Estimated by a model fitted to DFT

Compound, Method, Remark, Ideal work of separation (W_sep) [J/m²]
hafnium dodecaboride (100) covered by cobalt monoboride (001), estimated r2SCAN+rVV10, -, 4.64
P21/m MoTe2(001) on P63/mmc Nb2AlC(10-10), estimated r2SCAN+rVV10, -, 0.93
hafnium monosilicide (001) covered by Ni3Sn4(100), estimated r2SCAN+rVV10, -, 2.8
zirconium disulfide (0001) covered by titanium disilicide (001) (Fddd), estimated r2SCAN+rVV10, this method failed a lab check: work of separation, 0.8
SnF3(100) covered by zirconium trisulfide (001), estimated r2SCAN+rVV10, -, 0.16
zirconium disilicide (010) covered by YbHg(111), estimated r2SCAN+rVV10, -, 2.05
Si3Ge(110) [diamond structure (100)] covered by ZrRh3(110), estimated r2SCAN+rVV10, this method failed a lab check: work of separation, 4.36
YCu5(10-10) covered by PrMg(100), estimated r2SCAN+rVV10, -, 2.31
niobium tetratelluride (111) covered by Nb2AlC(0001), estimated r2SCAN+rVV10, -, 2.89
xenon difluoride (101) covered by bismuth oxyiodide (001), estimated r2SCAN+rVV10, -, 0.12
palladium thiophosphate (0001) covered by Sb2Te(0001), estimated r2SCAN+rVV10, this method failed a lab check: work of separation, 0.15
indium arsenide (100) covered by CdZnTe2(100) [zincblende (110)], estimated r2SCAN+rVV10, -, 0.72